Output of a DFT surrogate for known or invented materials:

Within ML-r2SCAN, a film of Hf2Ga on H-terminated diamond (001) is found to have a specific interfacial energy of 1.9 J/m2.

Within ML-r2SCAN, a film of WB on β-Ga2O3 (001) is found to have a specific interfacial energy of 2.3 J/m2.

Within ML-r2SCAN, a film of YRh5 on BP (001) is found to have a specific interfacial energy of -0.2 J/m2.

Ca on In2AsP(001) was studied in ML-r2SCAN, where its specific interfacial energy equals -3.5 J/m2.

a film of TiGa3 on InAlP2 (001) was studied in ML-r2SCAN, where its specific interfacial energy equals 0.7 J/m2.

a film of Cu3Se2 on AlN (0001) was studied in ML-r2SCAN, where its specific interfacial energy equals 1.8 J/m2.

Ta5B6 on AlSb(110) was studied in ML-r2SCAN, where its specific interfacial energy equals 1.6 J/m2.

a film of TaB on 3C-SiC (110) was studied in ML-r2SCAN, where its specific interfacial energy equals 3.0 J/m2.

a film of NiSi on Ga2AsP (001) was studied in ML-r2SCAN, where its specific interfacial energy equals 1.4 J/m2.

Within ML-r2SCAN, a film of RhO2 on AlGaN2 (10-10) is found to have a specific interfacial energy of -1.0 J/m2.

a film of Hf2Ni on InP (001) was studied in ML-r2SCAN, where its specific interfacial energy equals -0.6 J/m2.

Within ML-r2SCAN, Pd3P on H-terminated diamond(111) is found to have a specific interfacial energy of 0.1 J/m2.

Within ML-r2SCAN, a film of V3Ge on 4H-SiC (0001) is found to have a specific interfacial energy of 1.9 J/m2.

Zr3Au on Ga2AsP(110) was studied in ML-r2SCAN, where its specific interfacial energy equals -0.6 J/m2.

Within ML-r2SCAN, TiSi on F-terminated diamond(111) is found to have a specific interfacial energy of -3.9 J/m2.

a film of Gd3Si5 on CdZnTe2 (110) was studied in ML-r2SCAN, where its specific interfacial energy equals 0.0 J/m2.

Within ML-r2SCAN, a film of Pt2Si on 4H-SiC (000-1) is found to have a specific interfacial energy of 1.3 J/m2.

Within ML-r2SCAN, a film of ScCu on Si (001) is found to have a specific interfacial energy of -0.6 J/m2.

Y3Ge5 on CdTe(001) was studied in ML-r2SCAN, where its specific interfacial energy equals -0.3 J/m2.

Within ML-r2SCAN, Hf2Cu on Ge(111) is found to have a specific interfacial energy of -0.3 J/m2.

Within ML-r2SCAN, a film of ZrAl3 on α-Ga2O3 (0001) is found to have a specific interfacial energy of -3.0 J/m2.

Within ML-r2SCAN, a film of ZrZn on 4H-SiC (000-1) is found to have a specific interfacial energy of 1.6 J/m2.

Within ML-r2SCAN, a film of Ta2B on O-terminated diamond (001) is found to have a specific interfacial energy of -3.4 J/m2.

Within ML-r2SCAN, a film of NbNi3 on ZnS (001) is found to have a specific interfacial energy of 1.1 J/m2.

Within ML-r2SCAN, a film of TaNi2Ga on InP (001) is found to have a specific interfacial energy of 0.5 J/m2.

Within ML-r2SCAN, a film of Nb3Pb on BeTe (001) is found to have a specific interfacial energy of 0.7 J/m2.

a film of PdGa5 on GaAs (001) was studied in ML-r2SCAN, where its specific interfacial energy equals 0.6 J/m2.

a film of NbGe2 on GaP (110) was studied in ML-r2SCAN, where its specific interfacial energy equals 1.1 J/m2.

a film of ZrCu5 on ZnO (000-1) was studied in ML-r2SCAN, where its specific interfacial energy equals -1.5 J/m2.

Within ML-r2SCAN, a film of Y2C on Ge (110) is found to have a specific interfacial energy of -1.1 J/m2.

Within ML-r2SCAN, Nb4N5 on BP(001) is found to have a specific interfacial energy of 1.6 J/m2.

a film of CaMg2 on ZnTe (001) was studied in ML-r2SCAN, where its specific interfacial energy equals -1.5 J/m2.